Please note that all values here are machine-learned estimates of the indicated method's results, not actual calculations or measurements. Some random noise has been added.

In the case of an interstitial Co atom at the Si(111) face beneath a layer of YCu2 (relaxed from COD 2310298) (remark: an idealized interface), the minimum segregation energy (interface minus semiconductor interior, at the most favourable site) from ML-r2SCAN is -1.7 eV.
Checked the ML-r2SCAN segregation energy (negative when the best interface site is more stable than a site inside the semiconductor) for an extra Fe atom between lattice sites at the plane of contact between amorphous La2O3 and Ge(001) (remark: an idealized interface; a learned potential made the glass) and got about -1.8 eV.
Note on the Bi_Si substitutional defect at an interface site in the amorphous Y0.9Hf0.1O1.55/SiGe3(001) stack (remark: an idealized interface; a learned potential made the glass): dopant segregation energy with ML-r2SCAN is about -0.9 eV.
Turning to Sb substituting for Si where amorphous Ta0.8Zr0.2O2.4 meets SiGe3(001) (remark: an idealized interface; a learned potential made the glass), the ML-r2SCAN segregation energy (best interface site versus semiconductor bulk, negative values favour pile-up) amounts to about -0.3 eV.
For a system consisting of an interface between TaGe2 (CrSi2 type) and Ge(111) containing the Co_i defect (remark: an idealized interface), the ML-r2SCAN segregation energy per dopant atom is -2.5 eV.
For an interstitial Cr atom at the Si(001) face beneath a layer of Nb3Sn (relaxed from COD 1523423) (remark: an idealized interface), the best-site segregation energy expected from ML-r2SCAN is -2.75 eV.
When the Cu_i defect at the interface of SiGe(110) with an overlayer of LaSn3 (relaxed from COD 5910073) (remark: an idealized interface) is treated with ML-r2SCAN, the interfacial dopant segregation energy is about -1.7 eV.
With the ML-r2SCAN functional, the segregation energy (minimum dopant energy over interface sites minus its energy within the semiconductor) for Bi substituting for Ge located at the Ge(110)/Co boundary (remark: an idealized interface) works out to -1.1 eV.
ML-r2SCAN | the Ru interstitial where Ta2Si meets SiGe(001) (remark: an idealized interface) | dopant segregation energy | about -2.34 eV
